| crystal | space group | theory | imaginary dielectric function ε_2 (interband only) at 1 eV |
|---|---|---|---|
| Rh4CuGa3 | Pmmm | ML-r2SCAN meta-GGA | 26.1 |